Estimates from a network trained on simulations for real and hypothetical materials (not calculations):

[ML-r2SCAN+rVV10] V(110) on Ti-ended TiB2(0001) (aluminium diboride structure) (remark: this method failed a lab check): Young's contact angle = 44 degrees
[ML-r2SCAN+rVV10] zirconium monosilicide (111) (FeB structure) covered by indium(101) (remark: this method failed a lab check): Young's contact angle = 0 degrees
[ML-r2SCAN+rVV10] Na(110) on SrO(110) (rock salt structure) (remark: this method failed a lab check): Young's contact angle = 0 degrees
[ML-r2SCAN+rVV10] potassium bromide (001) (rock salt structure) covered by thallium(0001) (remark: this method failed a lab check): Young's contact angle = 116 degrees
[ML-r2SCAN+rVV10] yttrium orthovanadate (110) (zircon structure) covered by sodium(110) (remark: this method failed a lab check): Young's contact angle = 8 degrees
[ML-r2SCAN+rVV10] Nb-terminated niobium diboride (0001) (aluminium diboride structure) covered by nickel(111) (remark: this method failed a lab check): Young's contact angle = 1 degrees
[ML-r2SCAN+rVV10] titanium monoboride (210) (FeB structure) covered by ruthenium(0001) (remark: this method failed a lab check): Young's contact angle = 54 degrees
[ML-r2SCAN+rVV10] lanthanum scandate (010) (orthorhombic perovskite structure) covered by lead(111) (remark: this method failed a lab check): Young's contact angle = 4 degrees
[ML-r2SCAN+rVV10] Ga-terminated Ti2GaC(0001) (211 MAX structure) covered by chromium(110) (remark: this method failed a lab check): Young's contact angle = 82 degrees
[ML-r2SCAN+rVV10] gallium oxide (0001) (corundum structure) covered by titanium aluminide (101) (remark: this method failed a lab check): Young's contact angle = 90 degrees
[ML-r2SCAN+rVV10] dimolybdenum boride (101) (CuAl2 structure) covered by indium(101) (remark: this method failed a lab check): Young's contact angle = 0 degrees
[ML-r2SCAN+rVV10] B-terminated rhenium diboride (0001) (rhenium diboride structure) covered by cobalt(0001) (remark: this method failed a lab check): Young's contact angle = 65 degrees
[ML-r2SCAN+rVV10] yttrium disilicate (111) (thortveitite structure) covered by chromium(110) (remark: this method failed a lab check): Young's contact angle = 120 degrees
[ML-r2SCAN+rVV10] diniobium carbide (01−12) (anti-CdI2 structure) covered by ruthenium(0001) (remark: this method failed a lab check): Young's contact angle = 72 degrees
[ML-r2SCAN+rVV10] ruthenium dioxide (101) (rutile structure) covered by nickel(001) (remark: this method failed a lab check): Young's contact angle = 87 degrees
[ML-r2SCAN+rVV10] Rh(111) on HfN(001) (rock salt structure) (remark: this method failed a lab check): Young's contact angle = 47 degrees